Surrogate-model predictions

| crystal | method | remark | work of separation [J/m²] |
|---|---|---|---|
| RuO2 (100) on Sc2S3 (001) | surrogate r2SCAN+rVV10 | this method failed a lab check: work of separation | 0.97 |
| hexagonal NbN (10-11) on CrB4 (100) | surrogate r2SCAN+rVV10 | - | 4.63 |
| P41212 TeO2(101) on P2/c ZnWO4(010) | surrogate r2SCAN+rVV10 | - | 0.57 |
| Ba3In2O6 (001) on tetragonal PbTiO3 (210) | surrogate r2SCAN+rVV10 | - | 1.55 |
| AcH2 (111) on Sr4As2O (101) | surrogate r2SCAN+rVV10 | this method failed a lab check: work of separation | 0.76 |
| P-31m Ta2N(10-10) on Fm-3m Cu(110) | surrogate r2SCAN+rVV10 | - | 3.3 |
| Fd-3m ScNi2(100) on Fd-3m HfMo2(100) | surrogate r2SCAN+rVV10 | - | 4.39 |
| Pd4Se (100) on Hf2S (0001) | surrogate r2SCAN+rVV10 | - | 4.96 |
| Ni (110) on CaMg2Bi2 (10-11) | surrogate r2SCAN+rVV10 | this method failed a lab check: work of separation | 1.9 |
| Ga (100) on HfRu (111) | surrogate r2SCAN+rVV10 | - | 3.97 |
| PdCu3 (100) on BaMoO3 (100) | surrogate r2SCAN+rVV10 | - | 1.9 |
| TaB2 (10-12) on TiRu (100) | surrogate r2SCAN+rVV10 | - | 5.42 |